Estimated by a model fitted to DFT

According to ML-estimated HSE06, Cl on O's site next to a vacancy of Si in Si2N2O [Cmc21] has a pairing energy for Cl<sub>O</sub>[+1] + V<sub>Si</sub>[-2] ⇌ (Cl<sub>O</sub>-V<sub>Si</sub>)[-1] (energy cost of separating the pair) of 4.61 eV.
According to ML-predicted HSE06, Be on Ca's site next to Te on F's site in CaF2 [Fm-3m] (remark: shallow levels aren't counted) has a (+1/0) charge transition level above the VBM of 3.91 eV.
According to ML-HSE06, a nearest-neighbor Cu<sub>i</sub>–V<sub>O</sub> pair in monoclinic hafnia has a pairing energy for V<sub>O</sub>[0] + Cu<sub>i</sub>[-1] ⇌ (V<sub>O</sub>-Cu<sub>i</sub>)[-1] (energy cost of separating the pair) of 1.49 eV.
At the ML-predicted r²SCAN level, Co migration by the interstitial mechanism in Al2O3 [C2/m] (θ-phase, charge +1) shows a migration barrier of 0.27 eV.
According to ML-predicted HSE06, a vacancy of O next to interstitial Cr in alpha-quartz GeO2 [P3121] has a pairing energy for V<sub>O</sub>[+2] + Cr<sub>i</sub>[+2] ⇌ (V<sub>O</sub>-Cr<sub>i</sub>)[+4] (energy cost of separating the pair) of -1.76 eV.
At the ML-HSE06 level, a nearest-neighbor Co<sub>i</sub>–Br<sub>O</sub> pair in HfZrO<sub>4</sub> (HZO) [Pc] (an ordered alloy) shows a pairing energy for Fermi energy at mid-gap (energy cost of separating the pair) of 0.05 eV.
According to ML-r²SCAN, the Ge–vacancy pair moving on the Si sublattice in NiSi (nickel monosilicide) [Pnma] (orthorhombic) has a migration barrier of 1.6 eV.
According to surrogate HSE06, C on Te's site next to Fe on Cd's site in zinc-blende CdTe [F-43m] has a pairing energy for Fermi energy at the valence band edge (energy cost of separating the pair) of 0.38 eV.